Estimated by a model fitted to DFT

Ti3B4(001)/NiS(11-20) stack by ML-predicted r2SCAN+rVV10 → work of separation 2.99 J/m²
CoSi(111)/FePd(101) stack by ML-predicted r2SCAN+rVV10 → work of separation 3.42 J/m²
RuO2(100)/PbCl2(001) stack by ML-predicted r2SCAN+rVV10 (remark: this method failed a lab check: work of separation) → work of separation 0.51 J/m²
Sr4P2O(001)/PbTe(100) stack by ML-predicted r2SCAN+rVV10 → work of separation 0.9 J/m²
Cu(100)/NaLuS2(0001) stack by ML-predicted r2SCAN+rVV10 (remark: this method failed a lab check: work of separation) → work of separation 0.49 J/m²
Hf2Ge(211)/LiRhO2(10-14) stack by ML-predicted r2SCAN+rVV10 (remark: this method failed a lab check: work of separation) → work of separation 3.27 J/m²
KF(100)/Ta3N5(110) stack by ML-predicted r2SCAN+rVV10 → work of separation 0.64 J/m²
Fm-3m LuS(100) on Fm-3m DyH2(110) by ML-predicted r2SCAN+rVV10 → work of separation 1.01 J/m²